A fitted model's guesses for materials that may not exist (not simulated directly)

crystal & symmetry & functional & result \\
\hline
barium zinc sulfide Ba3ZnS4 & Pnma, orthorhombic & ML-r²SCANh & electronic permittivity 4.75 \\
ML bismuth selenide/molybdenum disilicide (110) interface & - & ML-r²SCAN+rVV10 & unrelaxed work of separation 1.21 J/m² \\
iridium zinc boride Ir3ZnB2 & Pmma, orthorhombic & ML-r2SCAN & shear modulus 109 GPa \\
B1 Ba1 Ga1 O4 & Ccc2, orthorhombic & ML-HSE06 with spin-orbit coupling where it matters, over all directions & mean electron effective mass 0.48 electron masses \\